Estimates, from a fitted model

For each compound: ML-estimated band gap E_g [eV]; ML-estimated temperature of fusion [K]; ML-estimated formation enthalpy [eV/atom]; ML-estimated optical dielectric constant; ML-estimated polycrystalline Young's modulus [GPa]
Ca₂RbClO₆: 5.59, 1139, -1.83, 2.54, 61
CuSeO₄: 2.68, 854, -0.82, 3.62, 76
Rb5Hf6CuSe27: 1.21, 1094, -1.07, 6.6, 33.0
PdSnS₃: 1.57, 1064, -0.49, 8.6, 43.3
MgAg2TiSe3S: 1.47, 1080, -0.83, 6.8, 37.2
Sb₀.₀₆As₁.₉₄Se₃ (R3̄m): 1.43, 690, -0.15, 17.5, 43.3
BaGd₀.₀₄Bi₀.₉₆ClO₂: 3.63, 1333, -2.25, 3.90, 51
CuIn₀.₄₇Ga₀.₅₃Te₂: 1.13, 1062, -0.35, 9.7, 59
Rb₂SnI₄.₅₂Cl₁.₄₈: 1.60, 681, -1.17, 4.00, 13.2
La4Ti(SeO)4: 0.51, 1838, -2.94, 6.9, 92
LiSi₂P₃: 2.10, 1459, -0.46, 8.5, 100
Dy2CsTl3S5: 2.16, 1335, -1.44, 6.2, 50.0
CePSe₄: 1.89, 1232, -1.07, 6.2, 42.8
TmPS: 1.15, 1876, -1.71, 11.5, 142
LaEuAg₀.₁Cu₀.₉Se₃: 1.79, 1459, -1.80, 7.5, 67
Al₂Ag₂Bi₂S₃I₂.₄Cl₅.₆: 1.81, 729, -0.92, 5.1, 25.0